Estimates from a network trained on simulations (not simulated directly)

- PGa4Te7 (No. 64): ML-r²SCAN+rVV10 net spin moment 0.000 μ_B/atom
- SrGa4Si2 (No. 65): ML-r2SCAN imaginary part of the interband dielectric function at 5 eV 4.47
- TlAgTeBr6 (P312): ML-r²SCAN+rVV10 shifted to the HSE06 gap n∞ 2.34
- V2GaSn3BiPd (No. 115): ML-r2SCAN imaginary part of the interband dielectric function at 1 eV 37.2
- Co7Sb (No. 225): ML-r2SCAN ρ_calc 9.3 g/cm^3
- Ca4Pt2Mg3 (No. 12): ML-r2SCAN elastic modulus c12 30 GPa
- PtIr4Ga5 (P4/mmm): ML-r2SCAN minimum Drude plasma frequency over polarization directions 5.18 eV
- TiSn3Sb5 (No. 6): ML-r2SCAN ρ_calc 6.61 g/cm^3
- Ag2CdSiS4 (No. 82): ML-DD-r²SCANH with spin-orbit coupling smallest vertical gap relative to the band gap Eg, both from DD-r2SCANH 0.156 eV
- La3BeAlS7 (P63), at 300 K: ML-r2SCAN τ_median of heat-conducting phonons 15.8 ps
- HfMnB4 (No. 65): ML-r2SCAN ρ·λ 25.1 ×10⁻¹⁶ Ω m²
- ordered Mg0.5Cd0.5SnAs2 (No. 82), Li atom occupying a Mg lattice site, at the defect's most favorable μ limit: ML-r²SCAN+rVV10 with HSE06 band edges (remark: further charges may be stable) formation energy (charge -1, Fermi level at VBM) 0.98 eV
- Ca2ScGa4Ge3 (No. 115): ML-r2SCAN ρ·λ 20.2 ×10⁻¹⁶ Ω m²
- Al5Ge (P4/mmm): ML-r2SCAN imaginary part of the interband dielectric function at 5 eV 1.39
- InGa6 (No. 63): ML-r2SCAN reflectance R(λ_dip) 80.2 %
- rhombohedral NiS(10-11)/B1 MgO(100): ML-r²SCAN+rVV10 with HSE06 band edges (remark: this method failed a lab check) p-SBH 2.17 eV